# A fitted model's guesses for possibly hypothetical materials (not simulated directly)

ML-r²SCAN run on non-crystalline 57GeO₂–31PbO–12TiO₂ (mol%) (remark: a learned potential made the glass) finished: total dielectric constant (electronic + ionic) = 13
ML-r²SCAN run on non-crystalline 37Al₂O₃–38.4GeO₂–24.7HfO₂ (mol%) (remark: a learned potential made the glass) finished: total dielectric constant (electronic + ionic) = 10
ML-r²SCAN run on non-crystalline Y₂₉La₅₈S₁₃ (remark: a learned potential made the glass) finished: total dielectric constant (electronic + ionic) = 19
ML-r²SCAN run on non-crystalline As₃₃Ge₂₆Te₂₈S₁₃ (remark: a learned potential made the glass) finished: total dielectric constant (electronic + ionic) = 18
ML-r²SCAN run on non-crystalline 83SiO₂–17In₂O₃ (mol%) (remark: a learned potential made the glass) finished: total dielectric constant (electronic + ionic) = 6.4
ML-r²SCAN run on non-crystalline Ga₀.₈₇Ca₀.₁₃O₀.₉₉₁N₀.₂₉₆ (remark: a learned potential made the glass) finished: total dielectric constant (electronic + ionic) = 12
ML-r²SCAN run on non-crystalline Al₄₁N₃₀H₂₉ (2.081 g/cm3) (remark: a learned potential made the glass) finished: total dielectric constant (electronic + ionic) = 6.7
ML-r²SCAN run on non-crystalline Zr₀.₆₃Hf₀.₃₇O₁.₂₈₆N₀.₄₇₆ (remark: a learned potential made the glass) finished: total dielectric constant (electronic + ionic) = 26
ML-r²SCAN run on non-crystalline Ge₂₆S₅₄Te₂₀ (remark: a learned potential made the glass) finished: total dielectric constant (electronic + ionic) = 9
ML-r²SCAN run on non-crystalline 73La₂O₃–23Al₂O₃–4Ta₂O₅ (mol%) (remark: a learned potential made the glass) finished: total dielectric constant (electronic + ionic) = 23
ML-r²SCAN run on non-crystalline 58Al₂O₃–42P₂O₅ (mol%) (remark: a learned potential made the glass) finished: total dielectric constant (electronic + ionic) = 5.5
ML-r²SCAN run on non-crystalline Nb₂₂Se₇₈ (remark: a learned potential made the glass) finished: total dielectric constant (electronic + ionic) = 13
ML-r²SCAN run on non-crystalline 62.6In₂O₃–21.1MgO–16.3SnO₂ (mol%) (remark: a learned potential made the glass) finished: total dielectric constant (electronic + ionic) = 15
ML-r²SCAN run on non-crystalline Ge₃₂Se₆₈ (remark: a learned potential made the glass) finished: total dielectric constant (electronic + ionic) = 8
ML-r²SCAN run on non-crystalline 35.1Y₂O₃–28.4GeO₂–23MgO–13.5SiO₂ (mol%) (remark: a learned potential made the glass) finished: total dielectric constant (electronic + ionic) = 14
ML-r²SCAN run on amorphous Si53Al25Ba22 oxide (remark: a learned potential made the glass) finished: total dielectric constant (electronic + ionic) = 7.4
ML-r²SCAN run on amorphous Co50Mg45Si5 oxide (remark: a learned potential made the glass) finished: total dielectric constant (electronic + ionic) = 12
ML-r²SCAN run on non-crystalline 78.9Al₂O₃–16.5SrO–4.6Y₂O₃ (mol%) (remark: a learned potential made the glass) finished: total dielectric constant (electronic + ionic) = 9
ML-r²SCAN run on non-crystalline 60Al₂O₃–40La₂O₃ (mol%) (remark: a learned potential made the glass) finished: total dielectric constant (electronic + ionic) = 15
ML-r²SCAN run on non-crystalline 57.5La₂O₃–42.5ZrO₂ (mol%) (remark: a learned potential made the glass) finished: total dielectric constant (electronic + ionic) = 26
ML-r²SCAN run on non-crystalline Ge₄₅Te₄₃Se₁₂ (remark: a learned potential made the glass) finished: total dielectric constant (electronic + ionic) = 28
ML-r²SCAN run on amorphous Zr80Ta20 oxide (remark: a learned potential made the glass) finished: total dielectric constant (electronic + ionic) = 23
ML-r²SCAN run on non-crystalline 75.9Ta₂O₅–21.4SiO₂–2.7P₂O₅ (mol%) (remark: a learned potential made the glass) finished: total dielectric constant (electronic + ionic) = 16
ML-r²SCAN run on non-crystalline Si₀.₇₂Al₀.₁₉B₀.₀₉O₀.₂₆₆N₁.₀₆₃ (remark: a learned potential made the glass) finished: total dielectric constant (electronic + ionic) = 8
ML-r²SCAN run on amorphous Si63Y37 oxynitride with 33% N (remark: a learned potential made the glass) finished: total dielectric constant (electronic + ionic) = 11
ML-r²SCAN run on non-crystalline 26.9Ta₂O₅–50.7ZrO₂–22.4Nb₂O₅ (mol%) (remark: a learned potential made the glass) finished: total dielectric constant (electronic + ionic) = 21
ML-r²SCAN run on non-crystalline Al₆₀H₄₀ (2.291 g/cm3) (remark: a learned potential made the glass) finished: total dielectric constant (electronic + ionic) = 14
ML-r²SCAN run on non-crystalline 67.1ZrO₂–8.8Ta₂O₅–8.8Al₂O₃–15.3BaO (mol%) (remark: a learned potential made the glass) finished: total dielectric constant (electronic + ionic) = 19
ML-r²SCAN run on amorphous Ge24Bi51S25 (remark: a learned potential made the glass) finished: total dielectric constant (electronic + ionic) = 32
ML-r²SCAN run on amorphous As77Nb14Ga9 oxide (remark: a learned potential made the glass) finished: total dielectric constant (electronic + ionic) = 10
ML-r²SCAN run on non-crystalline 94.2Ta₂O₅–5.8BaO (mol%) (remark: a learned potential made the glass) finished: total dielectric constant (electronic + ionic) = 19
ML-r²SCAN run on non-crystalline 61ZnO–21WO₃–18GeO₂ (mol%) (remark: a learned potential made the glass) finished: total dielectric constant (electronic + ionic) = 12